Machine-learning estimates, not calculations

ML-predicted r2SCAN+rVV10 predicts that Mg(0001) on ZrO2-ended BaZrO3(001) (cubic perovskite structure) (remark: this method failed a lab check: a work of adhesion's change between two substrates) has a work of separation of 0.7 J/m².
ML-predicted r2SCAN+rVV10 gives P63/mmc Mg(10-10) on Fm-3m Al(110) a work of separation of 1.4 J/m².
ML-predicted r2SCAN+rVV10 gives the Ga (010)/O-terminated PdCoO2 (0001) interface (remark: this method has passed no lab check, and failed one on pairs that react) a work of separation of 3.2 J/m².
ML-predicted r2SCAN+rVV10 predicts that PtTe2 (0001)/Pr2O2Te (101) (remark: this method failed a lab check: work of separation) has a work of separation of 0.5 J/m².
ML-predicted r2SCAN+rVV10 gives Ir (111)/B6O (0001) (remark: this method failed a lab check: work of separation) a work of separation of 4.6 J/m².
ML-predicted r2SCAN+rVV10 predicts that Cu2ZnGeSe4 (001)/rhombohedral LaAlO3 (01-12) has a work of separation of 1.3 J/m².
ML-predicted r2SCAN+rVV10 predicts that P4/mmm CoPt(101) on Fm-3m K2O(110) (remark: this method failed a lab check: work of separation) has a work of separation of 0.9 J/m².
ML-predicted r2SCAN+rVV10 predicts that SrSn (010)/Ag5SbS4 (110) (remark: this method failed a lab check: work of separation) has a work of separation of 0.9 J/m².
ML-predicted r2SCAN+rVV10 predicts that P-31c Ti6O(0001) on Cmc21 Al4CO4(110) (remark: this method failed a lab check: work of separation) has a work of separation of 2.2 J/m².
ML-predicted r2SCAN+rVV10 predicts that Sb2S3 (100)/NaYS2 (10-14) has a work of separation of 0.3 J/m².
ML-predicted r2SCAN+rVV10 predicts that AlN (10-10)/PbBr2 (101) has a work of separation of 1.1 J/m².
ML-predicted r2SCAN+rVV10 predicts that TlBr (100)/Cu2HgGeS4 (001) has a work of separation of 0.3 J/m².
ML-predicted r2SCAN+rVV10 gives TaN (10-10) [P-6m2]/MgGeP2 (101) (remark: this method failed a lab check: work of separation) a work of separation of 1 J/m².
ML-predicted r2SCAN+rVV10 predicts that Fm-3m DyH2(111) on P63/mmc Pm(0001) has a work of separation of 1.9 J/m².
ML-predicted r2SCAN+rVV10 gives the Ta (110)/PbF2 (110) interface (remark: this method failed a lab check: a work of adhesion's change between two substrates) a work of separation of 1.6 J/m².
ML-predicted r2SCAN+rVV10 gives Ti2C (100)/CsAu (100) (remark: this method failed a lab check: work of separation) a work of separation of 1.6 J/m².
ML-predicted r2SCAN+rVV10 predicts that TiRe (111)/Y4C5 (010) has a work of separation of 4.7 J/m².
ML-predicted r2SCAN+rVV10 gives Nd (0001)/MgB2 (10-10) a work of separation of 3.6 J/m².
ML-predicted r2SCAN+rVV10 predicts that Pm-3m CuAu3(111) on Fm-3m Cu(111) has a work of separation of 2.9 J/m².
ML-predicted r2SCAN+rVV10 gives Cu6Sn5 (100)/NbGa3 (101) a work of separation of 2.4 J/m².
ML-predicted r2SCAN+rVV10 predicts that I4/m Hf5Te4(110) on C2/c BiO2(100) (remark: this method failed a lab check: work of separation) has a work of separation of 1.5 J/m².
ML-predicted r2SCAN+rVV10 gives LaSb (100)/Ca4P2O (110) (remark: this method failed a lab check: work of separation) a work of separation of 0.5 J/m².
ML-predicted r2SCAN+rVV10 gives tetragonal YSi2 (001)/Co2B (101) a work of separation of 4.3 J/m².
ML-predicted r2SCAN+rVV10 predicts that the La (111)/Al-terminated Ti2AlN (0001) interface (remark: this method has passed no lab check, and failed one on pairs that react) has a work of separation of 2.4 J/m².